Surrogate-model predictions

At the ML-estimated HSE06 level, the Na_{Zr}-Mg_{Zr} associate in hafnium zirconate [No. 7] (chemically ordered alloy) shows a pair binding energy ((Mg_{Zr}–Na_{Zr})[−] from Mg_{Zr}[0] + Na_{Zr}[−], positive = bound) of 1.42 eV.
According to ML-predicted HSE06, Br on O's site next to interstitial F in monoclinic HfO2 [P21/c] has a pair binding energy ((Br_{O}–F_{i})[0] from Br_{O}[+] + F_{i}[−], positive = bound) of 0.8 eV.
According to estimated HSE06, the Fe_{i}-Ta_{B} associate in h-boron nitride [No. 194] has a pair binding energy ((Ta_{B}–Fe_{i})[0] from Ta_{B}[0] + Fe_{i}[0], positive = bound) of 2.05 eV.
At the estimated HSE06 level, the Sn_{C}-Be_{C} associate in beta-carborundum shows a pair binding energy (neutral defects, positive = bound) of 1.86 eV.
At the estimated HSE06 level, the Mg_{Ti}-Be_{Ti} associate in anatase titanium(IV) oxide shows a pair binding energy ((Be_{Ti}–Mg_{Ti})[4−] from Be_{Ti}[2−] + Mg_{Ti}[2−], positive = bound) of -0.28 eV.
At the ML-predicted HSE06 level, Zn on Al's site next to interstitial Fe in wurtzite AlN [P63mc] shows a pair binding energy ((Zn_{Al}–Fe_{i})[−] from Zn_{Al}[−] + Fe_{i}[0], positive = bound) of 0.28 eV.
According to ML-estimated HSE06, the Cu_{i}-Vac_{O} associate in argutite (germanium(IV) oxide) has a pair binding energy (Fermi level at the valence band maximum, positive = bound) of -1.2 eV.
At the estimated HSE06 level, the Vac_{Ge}-Br_{Ge} associate in zinc-blende SiGe (chemically ordered alloy) shows a pair binding energy (Fermi level at the conduction band minimum, positive = bound) of 1.62 eV.
According to estimated HSE06, the O_{i}-Nb_{Si} associate in beta-trisilicon tetranitride [No. 176] has a pair binding energy ((Nb_{Si}–O_{i})[−] from Nb_{Si}[+] + O_{i}[2−], positive = bound) of 2.51 eV.
At the surrogate HSE06 level, Ti on Zr's site next to interstitial Co in monoclinic ZrO2 [P21/c] shows a pair binding energy (neutral defects, positive = bound) of 0.9 eV.
At the surrogate HSE06 level, interstitial C next to interstitial Cu in zinc-blende ZnSe [F-43m] shows a pair binding energy ((C_{i}–Cu_{i})[3+] from C_{i}[2+] + Cu_{i}[+], positive = bound) of -0.47 eV.
According to ML-HSE06, the Ge_{Mg}-F_{O} associate in rock-salt magnesium monoxide has a pair binding energy ((F_{O}–Ge_{Mg})[3+] from F_{O}[+] + Ge_{Mg}[2+], positive = bound) of -0.97 eV.